ML estimates for materials that may not exist (not first-principles results):

With ML-r2SCAN+rVV10, we obtain for Mg20Sb13 (C2/m) a ΔE_f with SOC of -0.43 eV per atom.
Calculations on Ba2Sr3BiSb6Rh6 (P-4m2) with ML-r2SCAN+rVV10 yield a ΔE_f with SOC of -0.82 eV per atom.
With ML-r2SCAN+rVV10, we obtain for Si13H6Br2ClN2O3Re (P-1) a ΔE_f with SOC of -0.63 eV per atom.
With ML-r2SCAN, we obtain for Sc2PdSb (I-4m2) a ΔE_f with SOC of -0.89 eV per atom.